Q: What does ML-r2SCAN+D4 give for BaPb5S6 in C2/m?
A: The B0 is 55 GPa.

Q: What does ML-DFT-r2SCAN give for orthorhombic YAlMg intermetallic in #63?
A: The B0 is 59 GPa.

Q: What does ML-r2SCAN+rVV10 give for Hg2Zn3Te5 in C2?
A: The B0 is 48.2 GPa.

Task: estimate the ML-r2SCAN+rVV10 result for trigonal titanium gallium carbide (Ti2Ga3C) in #164.
Answer: B0 128 GPa

Task: estimate the ML-DFT-r2SCAN result for LaPdSbO6 in P312.
Answer: B0 145 GPa

Task: estimate the ML-r2SCAN+rVV10 result for orthorhombic B1 Ge1 O5 P1 in #19.
Answer: B0 32.8 GPa

Task: estimate the ML-DFT-PBEsol result for CoNiAs in Cmcm.
Answer: B0 192 GPa

Q: What does ML-DFT-r2SCAN give for triclinic aluminum oxide (Al3O5) in #2?
A: The B0 is 193 GPa.